SrNd3Cu5Te6S2 (I41/amd) by ML-HSE06 -> electronic polarizability 66.9 Å³ per formula unit